Note: every value here is a machine-learned estimate of the named method's result; none was calculated or measured. Some random noise has been added.

With ML-r2SCAN+rVV10, the relaxed separation work for Cr(110)/bixbyite-type Y2O3(110) with 5.1 atoms/nm² of S between film and substrate (remark: this method failed a lab check: a work of adhesion's change between two substrates) is about 0.7 J/m².
If you need the film-substrate work of separation (including relaxation, with the impurity remaining on the surface where it is more stable) for V(110) on Zr-ended Zr2SnC(0001) (211 MAX structure) with H at 2.0 atoms per nm² where the two meet (remark: not checked against measurements), ML-r2SCAN gives 3.5 J/m2.
The ML-r2SCAN number for the segregation energy (minimum dopant energy over interface sites minus its energy within the semiconductor) of one As atom in place of a host Si atom placed at the ScB12-on-Si(001) interface (remark: an idealized interface) is -0.93 eV.
ML-r2SCAN puts the work of separation (relaxed, with the impurity staying on whichever surface gives the lower energy) for the Pd(111)/tetragonal zirconia-type HfO2(101) interface after the addition of O at an areal density of 8.9 nm^-2 (remark: not checked against measurements) at about 0.5 J/m².
The value we adopt for the ML-r2SCAN+rVV10 relaxed work of separation of an interface holding 12.6 atoms of Cl per square nanometre between Ni(111) and RuO2(100) (rutile structure) (remark: this method has passed no lab check, and failed one on pairs that react) is 1.2 J/m2.
Note that the ML-HSE06 binding energy (energy released when two neutral defects form a neutral pair) for F at a site normally held by C as a nearest neighbour of a single S atom replacing C in SiC (F-43m) is 1.8 eV.
Evaluating the pair dissociation energy (energy needed to split the neutral pair into isolated neutral defects) for a vacancy left by a missing O atom in tetragonal SrTiO3 after capturing the Ni interstitial with ML-HSE06 gives 1.1 eV.
Applied to a defect pair in Ge with O occupying one Ge site next to C occupying one Ge site, ML-HSE06 gives the association energy (energy released on pairing, with all species neutral) as about 0.2 eV.
What does ML-r2SCAN give for the minimum segregation energy (interface minus semiconductor interior, at the most favourable site) of a substitutional C atom at the interface between Hf and Si(110) (remark: an idealized interface)? -0.95 eV.
In the ML-HSE06 description of the vacancy-centred As2V cluster in Ge (Fd-3m) with one Ta atom in an interstitial position attached (remark: all defects neutral), the interstitial-to-cluster binding energy is about 2.7 eV.
ML-r2SCAN predicts the bulk-to-interface segregation energy for the WNi4/Si(111) heterointerface hosting interstitial Mo (remark: an idealized interface) to be -2.6 eV.
System: the W(110)/ZrN(001) (rock salt structure) boundary decorated with 6.0 atoms/nm² of S (remark: this method has passed no lab check, and failed one on pairs that react); functional: ML-r2SCAN+rVV10; impurity-modified work of separation: 1.30 J/m².
Checked the ML-HSE06 neutral-state binding energy for one Mo atom in an interstitial position and one P atom in place of a host O atom in adjacent positions in the α-Al2O3 lattice and got 5.89 eV.
For a film of Ru(0001) on MgO(110) (rock salt structure) with F at 0.75 monolayer coverage at the interface (remark: this method failed a lab check: a work of adhesion's change between two substrates), the ML-r2SCAN+rVV10 work of separation (relaxed separated slabs minus the joined interface, per unit area, with the impurity on its preferred side) is 1.87 J/m².
In the case of an interstitial Ni atom immediately neighbouring a vacant Si site in Si2N2O, the association energy (energy released on pairing, with all species neutral) from ML-HSE06 is 8.8 eV.
